Estimates, from a fitted model

Columns: ML-estimated melting point T_m [K]; ML-estimated thermal conductivity κ [W m⁻¹ K⁻¹]; ML-estimated Debye temperature Θ_D [K]; ML-estimated formation enthalpy [eV/atom]
Tl$_6$Sb$_2$PdBr$_{14}$, 570 0.314 113 -0.76
Eu$_2$WO$_6$, 2000 4.34 374 -3.09
Li$_2$MgF$_4$, 1100 5.7 582 -3.52
Ta$_6$Ru$_2$In, 2300 13.5 289 -0.22
LaMnGe$_3$, 1300 8.2 269 -0.55
Li$_2$SiAu, 1200 54 303 -0.43
K$_2$Zr$_4$CN$_7$, 1700 3.68 406 -1.32
VAuO$_4$, 900 5.3 250 -1.41
InCl$_3$ (indium(III) chloride), 680 1.69 166 -1.40
Cs$_3$ZnIBr$_4$, 810 0.419 113 -1.79
K$_3$ScCl$_6$, 950 1.42 226 -2.35
Rb$_3$AsO$_4$ (rubidium orthoarsenate), 1200 1.26 229 -1.96
Er$_{26}$Ni$_8$Sn$_9$, 1500 3.72 222 -0.65
Cs$_6$LaSb$_2$Br$_6$Cl$_9$, 780 0.276 130 -1.81
CoBr3 (R-3), 520 1.26 156 -0.59
PrFe, 1100 6.0 194 0.01